ML-r2SCAN with HSE06 band edges gives the Co2Si/InAlP2(001) contact (remark: this method failed a lab check) an n-type Schottky barrier height of 1.15 eV.
ML-r2SCAN with HSE06 band edges gives PtAl2 on diamond(111) (remark: this method failed a lab check) an n-type Schottky barrier height of 4.48 eV.
ML-r2SCAN with HSE06 band edges gives the Cu3Se2/3C-SiC(100) contact (remark: this method failed a lab check) an n-type Schottky barrier height of 0.20 eV.
ML-r2SCAN with HSE06 band edges gives the NbPd3/4H-SiC(000-1) contact (remark: this method failed a lab check) an n-type Schottky barrier height of 1.18 eV.
ML-r2SCAN with HSE06 band edges gives the NbIr/F-terminated diamond(110) contact (remark: this method failed a lab check) an n-type Schottky barrier height of 0.77 eV.
ML-r2SCAN with HSE06 band edges gives the W/Ge(100) contact (remark: this method failed a lab check) an n-type Schottky barrier height of 0.60 eV.
ML-r2SCAN with HSE06 band edges gives Ti3Rh5 on Ga2AsSb(110) (remark: this method failed a lab check) an n-type Schottky barrier height of 0.11 eV.
ML-r2SCAN with HSE06 band edges gives the V5Si3/GaSb(100) contact (remark: this method failed a lab check) an n-type Schottky barrier height of 0.45 eV.
ML-r2SCAN with HSE06 band edges predicts that the Ti3Ga/Ge(110) contact (remark: this method failed a lab check) has an n-type Schottky barrier height of 0.48 eV.
ML-r2SCAN with HSE06 band edges predicts that PdSb on 6H-SiC(0001) (remark: this method failed a lab check) has an n-type Schottky barrier height of 1.21 eV.
ML-r2SCAN with HSE06 band edges gives HfRh on Si(111) (remark: this method failed a lab check) an n-type Schottky barrier height of 0.46 eV.
ML-r2SCAN with HSE06 band edges predicts that the TiSi/6H-SiC(000-1) contact (remark: this method failed a lab check) has an n-type Schottky barrier height of 0.94 eV.
ML-r2SCAN with HSE06 band edges predicts that the Mg/4H-SiC(0001) contact (remark: this method failed a lab check) has an n-type Schottky barrier height of 1.14 eV.
ML-r2SCAN with HSE06 band edges predicts that the PtSi/O-terminated diamond(111) contact (remark: this method failed a lab check) has an n-type Schottky barrier height of 3.03 eV.
ML-r2SCAN with HSE06 band edges predicts that V2AlC on GaN(0001) (remark: this method failed a lab check) has an n-type Schottky barrier height of 0.58 eV.
ML-r2SCAN with HSE06 band edges gives TaNi2Ga on 3C-SiC(110) (remark: this method failed a lab check) an n-type Schottky barrier height of 0.64 eV.
ML-r2SCAN with HSE06 band edges gives the Ti3Rh5/Si(110) contact (remark: this method failed a lab check) an n-type Schottky barrier height of 0.60 eV.
ML-r2SCAN with HSE06 band edges gives the TiCu2Al/SiGe(100) contact (remark: this method failed a lab check) an n-type Schottky barrier height of 0.45 eV.
ML-r2SCAN with HSE06 band edges gives the Zn/AlN(0001) contact (remark: this method failed a lab check) an n-type Schottky barrier height of 2.18 eV.
ML-r2SCAN with HSE06 band edges gives the FeGe/GaAs(100) contact (remark: this method failed a lab check) an n-type Schottky barrier height of 0.63 eV.
ML-r2SCAN with HSE06 band edges predicts that the HfNi2Si2/Si(110) contact (remark: this method failed a lab check) has an n-type Schottky barrier height of 0.51 eV.
ML-r2SCAN with HSE06 band edges predicts that the ZrRuSi/GaN(0001) contact (remark: this method failed a lab check) has an n-type Schottky barrier height of 0.80 eV.
ML-r2SCAN with HSE06 band edges predicts that the BaGe6/GaN(10-10) contact (remark: this method failed a lab check) has an n-type Schottky barrier height of 0.73 eV.
ML-r2SCAN with HSE06 band edges predicts that the NiBi2/GaN(000-1) contact (remark: this method failed a lab check) has an n-type Schottky barrier height of 1.66 eV.
ML-r2SCAN with HSE06 band edges predicts that the PtGe2/β-Ga2O3(-201) contact (remark: this method failed a lab check) has an n-type Schottky barrier height of 0.64 eV.
ML-r2SCAN with HSE06 band edges gives the ScRu/O-terminated diamond(111) contact (remark: this method failed a lab check) an n-type Schottky barrier height of 4.31 eV.
ML-r2SCAN with HSE06 band edges gives the SrGe/H-terminated diamond(111) contact (remark: this method failed a lab check) an n-type Schottky barrier height of 3.08 eV.
ML-r2SCAN with HSE06 band edges predicts that the Ni2Ga3/4H-SiC(000-1) contact (remark: this method failed a lab check) has an n-type Schottky barrier height of 1.49 eV.
ML-r2SCAN with HSE06 band edges gives Ru2Si on β-Ga2O3(100) (remark: this method failed a lab check) an n-type Schottky barrier height of 0.42 eV.
ML-r2SCAN with HSE06 band edges gives the MgCu2/β-Ga2O3(001) contact (remark: this method failed a lab check) an n-type Schottky barrier height of 0.16 eV.
ML-r2SCAN with HSE06 band edges predicts that the Sc3In/GaN(10-10) contact (remark: this method failed a lab check) has an n-type Schottky barrier height of 0.68 eV.
ML-r2SCAN with HSE06 band edges gives the Y3Ge5/N-terminated diamond(100) contact (remark: this method failed a lab check) an n-type Schottky barrier height of 3.43 eV.